{"formula": "monoclinic AgBF4I", "sg": "C2/m", "xc": "ML-r²SCAN+rVV10", "remark": "without LO-TO splitting", "highest zone-center phonon frequency [cm-1]": 1080}
{"formula": "Al0.125Ga0.875As0.0625P0.9375/GaP heterojunction on a (110) GaSb0.5625P0.4375 substrate", "xc": "ML-HSE06 + spin-orbit coupling", "remark": "this method failed a lab check", "electron barrier from the first layer into the second [eV]": -0.03}
{"formula": "Sr3Fe2O5", "sg": "Immm", "case": "(101) surface, from the bulk band edges", "xc": "ML-HSE06", "ionization energy [eV]": 3.54}
{"formula": "Nb(110) on ScRh3(100), lattice match 4", "xc": "ML-r²SCAN+rVV10", "remark": "this method failed a lab check", "work of separation [J/m²]": 5.72}
{"formula": "KTa0.25Nb0.75O3/AgNbO3 heterojunction on a (001) SrTiO3 substrate", "xc": "an ML model of a dielectric-dependent hybrid + spin-orbit coupling", "remark": "this method failed a lab check", "electron barrier from the first layer into the second [eV]": -0.01}
{"formula": "monoclinic Li6PPt5", "sg": "C2/m", "xc": "ML-r²SCAN", "phonon-limited resistivity at 300 K [μΩ cm]": 12.3}
{"formula": "orthorhombic ClK2NaSe2Te", "sg": "Amm2", "xc": "ML-r²SCAN", "electronic permittivity by r2SCAN": 4.18}
{"formula": "amorphous Si47N29Li19B5 oxide", "xc": "ML-r²SCAN", "remark": "a learned potential made the glass", "static dielectric constant": 5.42}